Learned estimates of DFT results for materials that may not exist (not simulated directly):

When the interface between crystalline Mo₃AlC₄ and a-HfO₂ is calculated with ML-DFT (r2SCAN) (remark: a learned potential made the glass), the unrelaxed work of separation is 2.0 J/m². When the As_Zr + Zr_As antisite pair in AsBi₂Zr₆ (P6̄2m, #189) (charge: 0) is calculated with ML-DFT (r2SCAN), the energy to exchange two nearby atoms is 3.0 eV. We ran ML-hybrid DFT (HSE06) on the (110) surface of Ca5MgS6 (C2/m) (from the bulk band edges) and found that its ionization potential is 5.5 eV. We ran ML-r²SCAN+rVV10 with HSE06 band edges on the Pb(100)/1L MoSSe (S side down) contact (remark: this method failed a lab check) and found that its electron barrier is 0.3 eV.